Estimates for ideal, clean interfaces

estimated r²SCAN+rVV10 predicts that RuSi(110) deposited on Ar(110) has a work per unit area to separate the interface into two free surfaces of 0.18 J m-2.

estimated r²SCAN+rVV10 predicts that Pnma FeB(210) on C2/c NdB3O6(10-1) (remark: this method failed a lab check: work of separation) has a work per unit area to separate the interface into two free surfaces of 0.74 J m-2.

estimated r²SCAN+rVV10 gives Rh₂P(111) deposited on MoGe₂(001) a work per unit area to separate the interface into two free surfaces of 2.94 J m-2.

estimated r²SCAN+rVV10 gives Zr₅Si₃(10-10) deposited on Si(100) (remark: this method failed a lab check: work of separation) a work per unit area to separate the interface into two free surfaces of 3.38 J m-2.

estimated r²SCAN+rVV10 gives the TiO2-ended BaTiO₃(001)/TiAl(101) interface (remark: this method failed a lab check: a work of adhesion's change between two substrates) a reversible work per unit area to separate the interface into two free surfaces of 2.32 J m-2.

estimated r²SCAN+rVV10 predicts that hexagonal C(0001) deposited on ZrRh₃(100) has a work per unit area to separate the interface into two free surfaces of 1.14 J m-2.

estimated r²SCAN+rVV10 predicts that WC(10-10) deposited on PtGe(001) has a work per unit area to separate the interface into two free surfaces of 2.71 J m-2.

estimated r²SCAN+rVV10 gives HfB₁₂(100) deposited on AuZn(110) a work per unit area to separate the interface into two free surfaces of 2.2 J m-2.

estimated r²SCAN+rVV10 predicts that AcH₂(111) deposited on Au(111) has a work per unit area to separate the interface into two free surfaces of 2.34 J m-2.

estimated r²SCAN+rVV10 gives Sb(01-15) deposited on Bi₂Te₂S(0001) (remark: this method failed a lab check: work of separation) a work per unit area to separate the interface into two free surfaces of 0.25 J m-2.

estimated r²SCAN+rVV10 gives ScAl₃(110) deposited on LaPb₃(110) a work per unit area to separate the interface into two free surfaces of 1.65 J m-2.

estimated r²SCAN+rVV10 gives ZnSe(110) deposited on PbClF(001) a work per unit area to separate the interface into two free surfaces of 0.22 J m-2.